Crystal	Symmetry	Case	Method	Result
Nb5Fe6Ge2B12	Immm	(121) surface	ML-r²SCAN	adsorption energy of H by r2SCAN -0.57 eV
BaEuMgBi2	Cmc21	(010) surface	an ML model of the study of adsorption in HSE06+D4 (starting from r2SCAN's structures)	adsorption energy of Cl by HSE06+D4 -2.45 eV
Y2Zr9Np4Sn3	Pca21	(302) surface	ML-r²SCAN	adsorption energy of O by r2SCAN -3.57 eV
PdPtAu	P-3m1	(10-14) surface	an ML model of the study of adsorption in HSE06+D4 (starting from r2SCAN+rVV10's structures)	adsorption energy of O by HSE06+D4 1.40 eV
(311) AgMg₂Y surface	#225	-	ML-RPBE	adsorption energy of CO by RPBE -2.02 eV
(111) Co₂Sc₃C surface	#213	-	ML-r²SCAN	adsorption energy of N by r2SCAN -2.48 eV
(112̄0) Zr₃CN₂ surface	#164	-	ML-BEEF-vdW, on RPBE's structures	adsorption energy of H by BEEF-vdW -0.19 eV
(011̄5) AuAgPt₂ surface	#166	-	ML-r²SCAN	adsorption energy of O by r2SCAN 1.28 eV
(001) CoNiYO surface	#51	-	ML-RPBE	adsorption energy of S by RPBE -1.80 eV
(110) Y₂O₄ surface	#26	-	an ML model of the study of adsorption in HSE06+D4 (starting from r2SCAN's structures)	adsorption energy of OH by HSE06+D4 0.81 eV
(0001) ZrMgAs₂Se₆ surface	#164	-	an ML model of the study of adsorption in HSE06+D4 (starting from r2SCAN+rVV10's structures)	adsorption energy of O by HSE06+D4 2.28 eV
(133) PbTlPd surface	#69	-	ML-r²SCAN	adsorption energy of F by r2SCAN -0.42 eV